Surrogate-model predictions

ML-predicted hybrid DFT (HSE06) run on HfO2 in Pca21, O on Hf's site next to O on Hf's site (remark: shallow levels aren't counted) finished: (-8/-6) thermodynamic transition level above the valence band edge = 4.75 eV
ML-predicted hybrid DFT (HSE06) run on zinc blende SiC, Te-on-C substitution neighboring a K interstitial defect (remark: shallow levels aren't counted) finished: (+1/+3) thermodynamic transition level above the valence band edge = 2.03 eV